Estimated by a model fitted to DFT

According to ML-predicted DFT-HSE06, the Ag-Al pair (AgAl–AlO) in α-Al₂O₃ (R3̄c, No. 167) has an association energy for (Ag_{Al}–Al_{O})•••• from Ag_{Al}′ + Al_{O}••••• (> 0 is attractive) of 4.46 eV.